- AgAlS4Zn2 [I-42m, tetragonal], strontium substituting for silver, in the growth that favours it most: ML-r2SCAN with HSE06 band edges (remark: further charges may be stable) formation energy with the Fermi level at midgap 1.88 eV
- orthorhombic O3W [Pbcn, orthorhombic], lithium interstitial, in the growth that favours it most: ML-r2SCAN with HSE06 band edges (remark: further charges may be stable) formation energy with the Fermi level at midgap -1.28 eV